SrAsF7 (P21/m), at T = 300 K
functional: ML-r2SCAN
phonon thermal diffusivity D_ph: 0.39 mm²/s

Cu3NbRh4 (I4/mmm)
functional: ML-r2SCAN
average sound velocity: 3.1 km s⁻¹

Al2HgCl8 (C2/c)
functional: ML-r2SCAN+rVV10
phonon free energy F_ph(200 K): 7 meV per atom

HfCaRbO4 (P21/m)
functional: ML-r2SCAN+U shifted to the HSE06 gap
E_onset (direct absorption, α = 10/μm): 4.0 eV

WRh3PtV7 (P4/mmm)
functional: ML-r2SCAN
σ_abs/V for a small spherical nanoparticle in water at λ = 400–700 nm: 9 μm²/μm³

C10H10N6 (Cm)
functional: ML-r2SCAN
elastic modulus c11: 20 GPa

Y2NiGe6 (I-4m2)
functional: ML-r2SCAN
cell volume per atom: 19 Å³/atom

Hf3Zn6In12Ni9Ag2 (Immm)
functional: ML-r2SCAN
unscreened Drude plasma energy: 3.6 eV

anti-K2NiF4-type Ca4P2O, (101) slab
functional: ML-r2SCAN+rVV10
estimated band gap energy at the crystal face: 1.4 eV

AlPd2Sb (P4/mmm)
functional: ML-r2SCAN
electrical resistivity times electron MFP: 13 ×10⁻¹⁶ Ω m²

C26H22Br2N2O2 (P-1)
functional: ML-r2SCAN+rVV10 shifted to the HSE06 gap
photovoltaic efficiency limit of a 0.5 μm film from direct optical transitions: 3 %

bismuth telluride (Ia-3)
functional: ML-r2SCAN+rVV10 shifted to the HSE06 gap
estimated offset of the absorption onset above the band gap: 0.22 eV

Mn2SrSb2O (P4/mmm)
functional: ML-r2SCAN
cohesive energy E_c including the spin-orbit interaction: 3.7 eV per atom

GaInCoFe (P31m)
functional: ML-r2SCAN
d ln μ/d ln V of the magnetic moment μ: 1.0

MoNi5Pt6 (Cmmm)
functional: ML-r2SCAN
DOS at E_F: 0.9 per eV per atom

Nb2CSb2 (R-3m)
functional: ML-r2SCAN
Poisson's ratio σ: 0.31